* hexagonal B2 Rh3 Sc1 [P6/mmm]: ML-DFT (r2SCAN) interband contribution to ε2 at 5 eV 8.6